# Output of a DFT surrogate (not calculations)

crystal; space group; functional; compression modulus [GPa]
MgGaCrO4; Imma; ML-r2SCAN+U; 189
BiPO4; P3121; ML-r2SCAN+rVV10; 66
KMg3Ga8; P3m1; ML-r2SCAN meta-GGA; 50.6
ONi2In2; I4/mmm; ML-r2SCAN meta-GGA; 113
Ti6Al3GaCo6; P4/mmm; ML-r2SCAN meta-GGA; 153
Sb2InGa; P63/mmc; ML-r2SCAN meta-GGA; 46.9
Li2Cu2Bi2O; I-4m2; ML-r2SCAN meta-GGA; 56
PaHfC2; Fd-3m; ML-r2SCAN meta-GGA; 216